Neural-network predictions for possibly hypothetical materials (not first-principles results)

With ML-r2SCAN+rVV10 with HSE06 band edges, we obtain for Pm-3m TiRu(110) on I-43m Li3NbO4(110), fit 2 (remark: this method failed a lab check) a Schottky barrier to the conduction band of 1.00 eV.
Calculations on Fm-3m Co(110) on F-43m ZnS(110) with ML-r2SCAN+rVV10 with HSE06 band edges (remark: this method failed a lab check) yield a Schottky barrier to the conduction band of 1.27 eV.
Calculations on cubic ZrIr<sub>3</sub>(100)/cubic CaS(100) with ML-r2SCAN+rVV10 with HSE06 band edges (remark: this method failed a lab check) yield a Schottky barrier to the conduction band of 0.71 eV.
Calculations on cubic TaC(100)/orthorhombic LaGaO<sub>3</sub>(001), lattice match 2 with ML-r2SCAN+rVV10 with HSE06 band edges (remark: this method failed a lab check) yield a Schottky barrier to the conduction band of 1.52 eV.